Surrogate-model predictions

compound  functional  remark  work of separation [J m-2]
C49-type TiSi2 (010)–Sb (0001) interface  ML-predicted r²SCAN+rVV10  this method has passed no lab check, and failed one on pairs that react  0.96
CdTe (110)/ε-GaSe (0001) interface  ML-predicted r²SCAN+rVV10  -  0.18
ScAl3 (100)/SiC2N4 (100) interface  ML-predicted r²SCAN+rVV10  this method failed a lab check: work of separation  1.87
Zn3Mo2O9 (001)/RbYS2 (0001) interface  ML-predicted r²SCAN+rVV10  -  0.46
NiSb (10-11)/hexagonal NbN (10-11) interface  ML-predicted r²SCAN+rVV10  -  3.23
Pm-3m HfIr3(110) on P21/m Bi2In4S9(100)  ML-predicted r²SCAN+rVV10  this method failed a lab check: work of separation  1.88
Cr3C2 (101)/HfH2 (101) interface  ML-predicted r²SCAN+rVV10  -  3.42
Nb2AlC (10-10)/Ti5Si3 (10-11) interface  ML-predicted r²SCAN+rVV10  -  3.13
Ag (111)/TlSbTe2 (0001) interface  ML-predicted r²SCAN+rVV10  this method failed a lab check: work of separation  0.6
Zn (0001)/YMg (100) interface  ML-predicted r²SCAN+rVV10  -  2.32
Pnma SrRuO3(010) on R-3 La4Ti3O12(10-14)  ML-predicted r²SCAN+rVV10  this method failed a lab check: work of separation  1.6
Sc3InN (100)/ZrIr3 (100) interface  ML-predicted r²SCAN+rVV10  -  4.72
P41212 TeO2(100) on P-3m1 La2O3(01-11)  ML-predicted r²SCAN+rVV10  -  0.77
MoSe2 (0001)/CaPdF6 (01-12) interface  ML-predicted r²SCAN+rVV10  -  0.3
cubic CuI (100)/BaZnO2 (10-12) interface  ML-predicted r²SCAN+rVV10  -  0.83
TaVO5 (100)/TiO2 (101) [P42/mnm] interface  ML-predicted r²SCAN+rVV10  -  0.5